Within ML-r²SCAN+rVV10, monoclinic La4N2S2Se (C2/m, No. 12) is found to have a Poisson's ratio of 0.287.
trigonal LaScCu2Sn2 (P-3m1, No. 164) was studied in ML-DFT-r2SCAN, where its electronic density of states at the Fermi level N(EF) equals 0.333 per eV per atom.
orthorhombic NaLiZnP2O7 (C2221, No. 20) was studied in ML-DFT-r2SCAN, where its mean sound velocity vm equals 3.31 km/s.
Within ML-DFT-r2SCAN, orthorhombic chromium monotelluride (Cmcm, No. 63) is found to have a bandgap calculated with spin–orbit coupling (SOC) of 0.00 eV.